Estimated by a model fitted to DFT

According to ML-estimated r²SCAN+rVV10, a film of Y(0001) on scheelite-type HfGeO4(001) (remark: this method failed a lab check: a work of adhesion's change between two substrates) has a W_sep of 3.65 J m⁻².
According to ML-estimated r²SCAN+rVV10, PdSe2(001) with a Xe(110) overlayer has a W_sep of 0.18 J m⁻².
At the ML-estimated r²SCAN+rVV10 level, a film of Ag(001) on zircon-type YPO4(100) (remark: this method failed a lab check: a work of adhesion's change between two substrates) shows a W_sep of 0.68 J m⁻².
According to ML-estimated r²SCAN+rVV10, Ca3WO6(010) with a LaInO3(100) overlayer has a W_sep of 2.63 J m⁻².
According to ML-estimated r²SCAN+rVV10, Pm-3m ZrRu(100) on Fm-3m ThSe(100) has a W_sep of 2.99 J m⁻².
At the ML-estimated r²SCAN+rVV10 level, HoTe(100) with a Ru(0001) overlayer shows a W_sep of 2.47 J m⁻².
According to ML-estimated r²SCAN+rVV10, FePt(100) with a TiSi2(111) (Fddd) overlayer has a W_sep of 3.88 J m⁻².
At the ML-estimated r²SCAN+rVV10 level, RbCaF3(110) with a SrAl4O7(001) overlayer shows a W_sep of 1.97 J m⁻².